Surrogate-model predictions for materials that may not exist (not calculations):

According to ML-r2SCAN with HSE06 band edges, the Be5Au/Ge (110) metal-semiconductor junction (remark: this method failed a lab check) has an n-type barrier height of 0.6 eV.

At the ML-r2SCAN with HSE06 band edges level, the VZn3/6H-SiC (000-1) metal-semiconductor junction (remark: this method failed a lab check) shows an n-type barrier height of 1.5 eV.

According to ML-r2SCAN with HSE06 band edges, the TaMoN/Si (111) metal-semiconductor junction (remark: this method failed a lab check) has an n-type barrier height of 0.5 eV.

According to ML-r2SCAN with HSE06 band edges, ZrB2 on GaN(000-1) (remark: this method failed a lab check) has an n-type barrier height of -0.1 eV.

At the ML-r2SCAN with HSE06 band edges level, LaPt5 on Si(111) (remark: this method failed a lab check) shows an n-type barrier height of 0.7 eV.

According to ML-r2SCAN with HSE06 band edges, the Ti5Sn3/GaN (10-10) metal-semiconductor junction (remark: this method failed a lab check) has an n-type barrier height of 0.6 eV.

According to ML-r2SCAN with HSE06 band edges, the YAu/InGaP2 (110) metal-semiconductor junction (remark: this method failed a lab check) has an n-type barrier height of 0.7 eV.

At the ML-r2SCAN with HSE06 band edges level, the Ti2Pd/InGaAs2 (001) metal-semiconductor junction (remark: this method failed a lab check) shows an n-type barrier height of -0.2 eV.

At the ML-r2SCAN with HSE06 band edges level, the IrTe2/AlN (000-1) metal-semiconductor junction (remark: this method failed a lab check) shows an n-type barrier height of 3.6 eV.

According to ML-r2SCAN with HSE06 band edges, the Hf2Ga/β-Ga2O3 (-201) metal-semiconductor junction (remark: this method failed a lab check) has an n-type barrier height of -0.3 eV.

At the ML-r2SCAN with HSE06 band edges level, ZrGa2 on c-BN(110) (remark: this method failed a lab check) shows an n-type barrier height of 2.9 eV.

According to ML-r2SCAN with HSE06 band edges, the PtGe2/GaN (10-10) metal-semiconductor junction (remark: this method failed a lab check) has an n-type barrier height of 1.1 eV.

According to ML-r2SCAN with HSE06 band edges, the IrO2/Ge (111) metal-semiconductor junction (remark: this method failed a lab check) has an n-type barrier height of 0.5 eV.

According to ML-r2SCAN with HSE06 band edges, the ScAg/CdSe (10-10) metal-semiconductor junction (remark: this method failed a lab check) has an n-type barrier height of -0.3 eV.

According to ML-r2SCAN with HSE06 band edges, the TaB2/diamond (111) metal-semiconductor junction (remark: this method failed a lab check) has an n-type barrier height of 4.4 eV.

According to ML-r2SCAN with HSE06 band edges, the NbCr2/AlGaN2 (0001) metal-semiconductor junction (remark: this method failed a lab check) has an n-type barrier height of 1.3 eV.